Surrogate-model predictions for materials that may not exist (not calculations).

Crystal & Space group & Theory & Optical reflectivity at photon energies below E$_{g}$ \\
\hline
Ba$_{4}$Be$_{3}$Ca$_{4}$MnP$_{8}$ & Cmc2$_{1}$ & ML-HSE06 & 0.216 \\
CuPrSeSrTe$_{2}$ & Cmcm & ML-r2SCAN and r2SCAN+rVV10 & 0.235 \\
IrO$_{12}$Y$_{6}$ & R$\bar{3}$ & ML-r2SCAN and HSE06 & 0.134 \\
Bi$_{2}$I$_{3}$Y & P31m & ML-HSE06 & 0.210 \\
ZnCrO$_{4}$ (zinc chromate) & C2/m & ML-HSE06 & 0.105 \\
CsF (cesium fluoride) & Fm$\bar{3}$m & ML-r2SCAN and r2SCAN+rVV10 & 0.0405 \\
AgNbO$_{4}$Sr & Cmcm & ML-HSE06 & 0.095 \\
Pr$_{2}$O$_{2}$S (praseodymium oxysulfide) & P$\bar{3}$m1 & ML-r²SCAN & 0.141 \\
Mn4Ta2O9 & Cc & ML-r2SCAN+U and HSE06 & 0.122 \\
SnF4 & I4/mmm & ML-r2SCAN and r2SCAN+rVV10 & 0.0466 \\
O$_{12}$Y$_{4}$Zr$_{3}$ & P1 & ML-r²SCAN & 0.120 \\
α-MnO$_{5}$Te$_{2}$ & - & ML-HSE06 & 0.108 \\